# Learned estimates of DFT results for materials that may not exist (not first-principles results)

Formula, Symmetry, Method, Remark, Result
crystalline V3Ru/amorphous HfO2, -, ML-DFT (r2SCAN), a learned potential made the glass, rigid work of separation 3.28 J m⁻²
Ta2V3Si4, "P2_1/c, #14", ML-DFT (r2SCAN), -, predicted band gap 0.00 eV